# Neural-network predictions for known or invented materials (not first-principles results)

We ran ML-HSE06 hybrid DFT on monoclinic Sc2InFe3Ru2O12 in C2/m and found that its electronic contribution to the dielectric constant is 6.21.

When rhombohedral Rb6Sn10O15F4 in R-3m is calculated with ML-r2SCAN meta-GGA, the electronic contribution to the dielectric constant from r2SCAN is 3.51.

When monoclinic Na2TeAuBr6Cl2 in C2/c is calculated with ML-HSE06 hybrid DFT, the electronic contribution to the dielectric constant is 4.52.

When monoclinic V2Fe2Mo2O9 in P2_1/c is calculated with ML-HSE06 hybrid DFT, the electronic contribution to the dielectric constant is 6.51.

When Tl2VF5·H2O in Cmcm is calculated with ML-HSE06 hybrid DFT, the electronic contribution to the dielectric constant is 2.92.

When rhombohedral BiCrO3 in R3m is calculated with ML-HSE06 hybrid DFT, the electronic contribution to the dielectric constant is 5.89.

We ran ML-r2SCAN meta-GGA on hexagonal Mg3(AuO3)Cl3 in P6_3/m and found that its electronic contribution to the dielectric constant from r2SCAN is 3.42.

We ran ML-HSE06 hybrid DFT on Cs2O2 in P-6m2 and found that its electronic contribution to the dielectric constant is 2.87.

When cubic CaZn3Se4 in P-43m is calculated with ML-HSE06 hybrid DFT, the electronic contribution to the dielectric constant is 5.44.

We ran ML-r2SCANh on Mn2FeB2WO9 in R3 and found that its electronic contribution to the dielectric constant is 4.34.

We ran ML-r2SCAN meta-GGA on K4PdAs2S8 in P-1 and found that its electronic contribution to the dielectric constant is 4.24.

We ran ML-r2SCAN meta-GGA on triclinic ordered Hf1.5Zr1.5Si0.5Ge0.5O8 in P-1 and found that its electronic contribution to the dielectric constant from r2SCAN is 4.44.

We ran ML-r2SCAN meta-GGA on trigonal Rb2NpGeTe2F18 in P312 and found that its electronic contribution to the dielectric constant is 2.20.

When rhombohedral Ba2HgO3 in R-3m is calculated with ML-r2SCAN and HSE06, the electronic contribution to the dielectric constant is 3.53.

We ran ML-HSE06 hybrid DFT on orthorhombic LiSrLaO3 in Pnma and found that its electronic contribution to the dielectric constant is 3.72.

We ran ML-r2SCAN meta-GGA on monoclinic K3Ca(PO4)2 in C2/m and found that its electronic contribution to the dielectric constant is 2.94.

We ran ML-HSE06 hybrid DFT on Tl2Si2O7 in P41212 and found that its electronic contribution to the dielectric constant is 3.78.

We ran ML-r2SCAN meta-GGA on orthorhombic ThZrO4 in Pmmm and found that its electronic contribution to the dielectric constant from r2SCAN is 4.82.

We ran ML-r2SCAN meta-GGA on orthorhombic MgGa2O4 in Pnc2 and found that its electronic contribution to the dielectric constant is 3.65.

When orthorhombic FeP2O in Pmc2_1 is calculated with ML-HSE06 hybrid DFT, the electronic contribution to the dielectric constant is 7.37.

We ran ML-r2SCAN meta-GGA on Y3SbO7 in P-1 and found that its electronic contribution to the dielectric constant is 3.91.

We ran ML-r2SCAN and HSE06 on triclinic Y2Cu(CrO4)2(TeO3)2 in P-1 and found that its electronic contribution to the dielectric constant is 4.01.

When tetragonal Au(AsF6)F in I4_1/a is calculated with ML-r2SCAN+rVV10 and HSE06, the electronic contribution to the dielectric constant is 2.51.

We ran ML-r2SCAN+U and HSE06 on monoclinic ordered Sr0.375Ca0.625MnO3 in P2_1/c and found that its electronic contribution to the dielectric constant is 6.74.

When orthorhombic SrAg2HfF8 in Pmmm is calculated with ML-r2SCAN0, the electronic contribution to the dielectric constant is 2.37.

When trigonal ordered MoTe1.5S0.5 in P3m1 is calculated with ML-r2SCAN meta-GGA, the electronic contribution to the dielectric constant from r2SCAN is 15.2.

We ran ML-r2SCAN meta-GGA on RbLu2In3Se2S6 in P21/c and found that its electronic contribution to the dielectric constant is 5.23.

We ran ML-HSE06 hybrid DFT on rhombohedral NaZn2ScO4 in R-3m and found that its electronic contribution to the dielectric constant is 3.60.

We ran ML-HSE06 hybrid DFT on monoclinic RaTeO3 in P2_1/m and found that its electronic contribution to the dielectric constant is 3.48.

When monoclinic NaYbW2O8 in P2/c is calculated with ML-HSE06 hybrid DFT, the electronic contribution to the dielectric constant is 3.66.

When cubic Ce2Bi2Te7 in Fd-3m is calculated with ML-HSE06 hybrid DFT, the electronic contribution to the dielectric constant is 17.1.

When orthorhombic Ni2ScO2(BO3) in Pbam is calculated with ML-HSE06 hybrid DFT, the electronic contribution to the dielectric constant is 3.90.